Estimated by a model fitted to DFT

Formula	Functional	Remark	Result
Pd13Te3 (111) on top of TaS2 (0001)	estimated r2SCAN+rVV10	-	work per unit area to separate the interface into two free surfaces 1.48 J m-2
ErSb (100) on top of tetragonal GeO2 (100)	estimated r2SCAN+rVV10	this method failed a lab check: work of separation	work per unit area to separate the interface into two free surfaces 1.07 J m-2
Ca (111) bonded to S-terminated Ti2SC (0001) (211 MAX structure)	estimated r2SCAN+rVV10	this method has passed no lab check, and failed one on pairs that react	reversible work per unit area to separate the interface into two free surfaces 2.78 J m-2
Fm-3m Au(110) on Fm-3m YSe(100)	estimated r2SCAN+rVV10	-	work per unit area to separate the interface into two free surfaces 2.01 J m-2
LiPb (11-20) on top of PdCoO2 (01-12)	estimated r2SCAN+rVV10	-	work per unit area to separate the interface into two free surfaces 1.99 J m-2
Pnnm CuSe2(010) on Fm-3m LaP(100)	estimated r2SCAN+rVV10	this method failed a lab check: work of separation	work per unit area to separate the interface into two free surfaces 0.81 J m-2
R-3m Bi(01-12) on R-3m YOF(0001)	estimated r2SCAN+rVV10	this method failed a lab check: work of separation	work per unit area to separate the interface into two free surfaces 0.21 J m-2
Nb3Al2C (100) on top of Tc (10-11)	estimated r2SCAN+rVV10	-	work per unit area to separate the interface into two free surfaces 4.93 J m-2